Calculated results with some random noise added

When F on O's site next to F on O's site in monoclinic ZrO2 is calculated with approximate HSE06, the binding energy (positive if they attract) (F_O(+1) + F_O(+1) → F_O–F_O(+2)) is -0.41 eV. When one Mg atom in place of a host Ga atom next to the Ge-on-Ga substitution in wurtzite GaN is calculated with approximate HSE06, the defect-pair binding energy for Ge_Ga(+1) + Mg_Ga(-1) → Ge_Ga–Mg_Ga(0) is 0.49 eV. We ran approximate HSE06 on a nearest-neighbor pair of a Cu vacancy and N substituting for O in cuprite Cu2O and found that its fixed-charge binding energy for N_O(0) + v_Cu(-1) → N_O–v_Cu(-1) is -0.03 eV. We ran approximate HSE06 on Zn substituting for Si next to a single Zn atom replacing Si in silicon and found that its binding energy with pair and constituents neutral is 1.48 eV. When the Sn_Si substitutional defect directly beside the C-on-O substitution in α-quartz SiO2 is calculated with approximate HSE06 (remark: C_O–Sn_Si(+2) may not be converged; the host may rearrange around C_O–Sn_Si(+2)), the binding energy of the complex formed via C_O(+2) + Sn_Si(0) → C_O–Sn_Si(+2) is 2.76 eV. We ran approximate HSE06 on a single Si atom replacing Al in the first coordination shell of one C atom in place of a host O atom in α-Al2O3 and found that its binding energy (positive if they attract) (between neutral defects) is 5.16 eV. We ran approximate HSE06 on the 1NN complex of Li occupying one Al site with C at a site normally held by N in wurtzite AlN (remark: C_N–Li_Al can rearrange into a lower defect) and found that its binding energy (positive if they attract) (C_N(-1) + Li_Al(-1) → C_N–Li_Al(-2)) is 0.69 eV. When the V_Zn defect directly beside substitutional Al on the Zn site in B4 ZnO is calculated with approximate HSE06, the binding energy (attraction positive) for Al_Zn(+1) + v_Zn(0) → Al_Zn–v_Zn(+1) is 0.96 eV.